Estimates from a network trained on simulations for known or invented materials (not first-principles results).

At the ML-DFT-r2SCAN level, Ca₅Ge₂P₆ (Pbam) shows a r2SCAN gap without SOC of 0.24 eV.

According to ML-DFT-r2SCAN, NaIO₂F₂ (Pca2₁) has a r2SCAN gap without SOC of 4.70 eV.

At the ML-DFT-r2SCAN level, MgHgTi₂O₆ (R3) shows a r2SCAN gap without SOC of 2.72 eV.

At the ML-DFT-r2SCAN level, CaSnIn₂O₆ (R3) shows a r2SCAN gap without SOC of 2.46 eV.

At the ML-DFT-r2SCAN level, HfLa₂O₅ (P2₁/c) shows a r2SCAN gap without SOC of 4.39 eV.

At the ML-DFT-r2SCAN level, RbSnBrCl₂ (P2₁/m) shows a r2SCAN gap without SOC of 3.04 eV.

According to ML-DFT-r2SCAN, Rb₄Bi₃SbF₁₆ (P2₁/m) has a r2SCAN gap without SOC of 4.56 eV.

At the ML-DFT-r2SCAN level, Na₂Sm₂UTeO₁₀ (P1̄) (remark: 4f levels left out) shows a r2SCAN gap without SOC of 2.34 eV.

At the ML-DFT-r2SCAN level, Pb(TeO₃)₂ (P2₁/c) shows a r2SCAN gap without SOC of 2.43 eV.

At the ML-DFT-r2SCAN level, Na₆NdZn₃PO₁₀ (P1̄) (remark: 4f levels left out) shows a r2SCAN gap without SOC of 2.84 eV.

At the ML-DFT-r2SCAN level, kononovite (NaMg(SO₄)F) shows a r2SCAN gap without SOC of 6.74 eV.

According to ML-DFT-r2SCAN, Rb2GaF5 (P4/mmm) has a r2SCAN gap without SOC of 6.44 eV.

According to ML-DFT-r2SCAN, Li₄PbS₄ (P6₃/m) has a r2SCAN gap without SOC of 1.91 eV.

According to ML-DFT-r2SCAN, K₂NaH₂IO₆·4H₂O (P1̄) has a r2SCAN gap without SOC of 3.41 eV.

According to ML-DFT-r2SCAN, La₂AgInTe₅ (Cmc2₁) has a r2SCAN gap without SOC of 0.76 eV.

According to ML-DFT-r2SCAN, Ag₅VS₄F₂ (Amm2) has a r2SCAN gap without SOC of 0.36 eV.

According to ML-DFT-r2SCAN, Ba₂GaNbO₆ (Fm3̄m) has a r2SCAN gap without SOC of 3.79 eV.

According to ML-DFT-r2SCAN, CsAg₃HfSe₄ (P4̄3m) has a r2SCAN gap without SOC of 1.81 eV.

At the ML-DFT-r2SCAN level, CaAg₂GeS₄ (I4̄2m) shows a r2SCAN gap without SOC of 1.29 eV.

At the ML-DFT-r2SCAN level, Nd2Ag2SeSO2 (R-3m) (remark: 4f levels left out) shows a r2SCAN gap without SOC of 1.65 eV.

According to ML-DFT-r2SCAN, Cs₃Sb₅O₉ (P31m) has a r2SCAN gap without SOC of 2.98 eV.

According to ML-DFT-r2SCAN, MgBe₄TeSe₄ (I4̄) has a r2SCAN gap without SOC of 3.06 eV.

According to ML-DFT-r2SCAN, potassium tetrahydroaluminate (Pnma) has a r2SCAN gap without SOC of 5.70 eV.

According to ML-DFT-r2SCAN, Cs₂AuAlH₆ (Cm) has a r2SCAN gap without SOC of 3.79 eV.

According to ML-DFT-r2SCAN, Sr₃Ti₆Sn₂Pd₃O₂₀ (Cmmm) has a r2SCAN gap without SOC of 0.57 eV.

At the ML-DFT-r2SCAN level, C6H12N10O3 (P-1) shows a r2SCAN gap without SOC of 3.76 eV.

According to ML-DFT-r2SCAN, Ag₂Zr₆O₁₃ (C2/m) has a r2SCAN gap without SOC of 3.11 eV.

At the ML-DFT-r2SCAN level, SrTa2N4 (Cmcm) shows a r2SCAN gap without SOC of 0.59 eV.

According to ML-DFT-r2SCAN, N₁₁H₂₀PPd (P1̄) has a r2SCAN gap without SOC of 3.10 eV.

At the ML-DFT-r2SCAN level, SrB2Se4 (Imma) shows a r2SCAN gap without SOC of 1.82 eV.

At the ML-DFT-r2SCAN level, HBr2F3 (I41/acd) shows a r2SCAN gap without SOC of 2.77 eV.

At the ML-DFT-r2SCAN level, Na₃YGa₂Se₆ (C2/m) shows a r2SCAN gap without SOC of 1.48 eV.